Learned estimates of DFT results for known or invented materials (not calculations).

Calculations on a-AlSiYO$_{x}$ (Al:Si:Y = 56:33:11) with ML-DFT-r2SCAN (remark: a learned potential made the glass) yield a formation energy of -3.1 eV/atom.
With ML-DFT-r2SCAN, we obtain for the (001) surface of FeIn2Te4 (space group I-4) (from the bulk band edges) an ionization potential of 5.1 eV.
Calculations on Sr3LaTi2W2O12 (space group P1) with ML-r²SCAN+U and HSE06 yield a static dielectric constant of 32.
Calculations on Pd$_{4}$GeAu$_{4}$ (space group I4/mmm) with ML-DFT-r2SCAN yield a bulk modulus of 163 GPa.
With ML-HSE06 + SOC, we obtain for In0.375Ga0.625As/Zn0.6875Mg0.3125S0.8125Te0.1875 on MgS(001) (remark: this method failed a lab check) an electron barrier from the first layer into the second of 0.6 eV.
Calculations on Rh(111) on Ta-ended TaN(10−11) (tungsten carbide structure) with ML-r²SCAN+rVV10 (remark: this method failed a lab check) yield a work of separation of 5.4 J/m².
Calculations on the (100) surface of Ag2Al2SeS3 (space group C2) (from the bulk band edges) with ML-DFT-r2SCAN yield an ionization potential of 6.6 eV.
With ML-r²SCAN+rVV10 with HSE06 band edges, we obtain for a film of cubic Bi$_{2}$Sn$_{2}$O$_{7}$ (110) on cubic Cs$_{2}$SnCl$_{6}$ (110), coincidence cell 2 a valence offset (film less substrate) of 1.5 eV.
Calculations on Ta2Si on AlGaN2(000-1) with ML-r²SCAN with HSE06 band edges (remark: this method failed a lab check) yield an electron barrier of 1.4 eV.
With ML-r²SCAN+rVV10, we obtain for Co (0001)/ML phosphorene a unrelaxed work of separation of 3.3 J/m².
With ML-r²SCAN+rVV10, we obtain for amorphous Y44Sb8Mo6S42 (remark: a learned potential made the glass) a Young's modulus of 68 GPa.
Calculations on a vacancy on the Ti sublattice (VTi) in ordered PbHf$_{0.8}$Ti$_{0.2}$O$_{3}$ (space group Cm) (in the growth that favours it most) with ML-r²SCAN with HSE06 band edges (remark: further charges may be stable) yield a formation energy with Fermi level in mid gap of 0.4 eV.
With ML-r²SCAN+rVV10, we obtain for Ga2TeS2 (space group I41md) a mean electron effective mass of 0.5 electron masses.
With ML-r²SCAN+rVV10, we obtain for Pb (100)/ML α-In$_{2}$Se$_{3}$ (octahedral In down) a unrelaxed work of separation of 0.5 J/m².
Calculations on the (010) surface of HoZr3Co2 (space group Pmc21) with an ML model of the study of adsorption in HSE06+D4 (starting from r²SCAN's structures) yield an adsorption energy of CO by HSE06+D4 of -3.1 eV.
With ML-DFT-r2SCAN, we obtain for BaPtIn(0001) (space group P-6m2) a work function of 1.7 eV.
With ML-DFT-r2SCAN, we obtain for cadmium metavanadate(20-1) (space group C2) an ionization potential of 8.4 eV.
With ML-DFT-r2SCAN, we obtain for the Se impurity in Ag at T = 550 K a free energy of segregation to grain boundaries of -0.3 eV.
With ML-DFT-r2SCAN, we obtain for Ag$_{3}$Sn$_{6}$As (space group P2$_{1}$/m) a plasma frequency of 3.8 eV.
Calculations on Fd-3m MgCu2(110) on I-42d CuGaSe2(110) with ML-r²SCAN+rVV10 (remark: this method failed a lab check) yield a work of separation of 1.5 J/m².
Calculations on SrCa$_{2}$Po$_{3}$(103) (space group Immm) with ML-r²SCAN+rVV10 yield an ionization potential of 4.6 eV.
With ML-r²SCAN+U, we obtain for MnV(PO$_{4}$)$_{2}$Cl$_{2}$ (space group P-1) (at 300 K) an isotopically pure lattice thermal conductivity of 4 W/(m K).
Calculations on Ba$_{2}$Rh$_{2}$Si (space group C2/c) with ML-r²SCAN+rVV10 yield a shear modulus of 19 GPa.
Calculations on Cs$_{2}$ScCd$_{2}$Se$_{4}$ (space group C2/m) with ML-r²SCAN+rVV10 yield a mean electron effective mass of 0.9 electron masses.